Surrogate-model predictions

[estimated r²SCAN+rVV10] HoTl(100) (Pm-3m)/zirconium disilicide (001) (Cmcm) interface: ideal work of separation = 2.82 J/m^2
[estimated r²SCAN+rVV10] trititanium aluminide (10-10) (P6_3/mmc)/hafnium(10-11) (P6_3/mmc) interface: ideal work of separation = 4 J/m^2